# Predictions of a model fitted to DFT for materials that may not exist

1. orthorhombic KH2VO4(110) surface in #43: ML-r2SCAN meta-GGA IP 6.9 eV
2. triclinic Pa2InBiO8(10-1) surface in #2: ML-r2SCAN meta-GGA IP 6.1 eV
3. cubic GaN(110) on a pyroxene-type BiGaO3(001) substrate: ML-r2SCAN+rVV10 (remark: this method failed a lab check) separation work 1.9 J m⁻²
4. interface between Ti3Pd5 and InAlP2(110): ML-r2SCAN meta-GGA interface energy E_int 0.2 J m⁻²